Surrogate-model predictions

Q: What does surrogate r2SCAN meta-GGA give for tantalum interstitial migration in bixbyite O3Sc2 (5+ charge state)?
A: The migration barrier is 2.51 eV.

Q: What does ML-HSE06 hybrid DFT give for ruthenium interstitial migration in monoclinic HfO2 (neutral charge state)?
A: The migration barrier is 2.7 eV.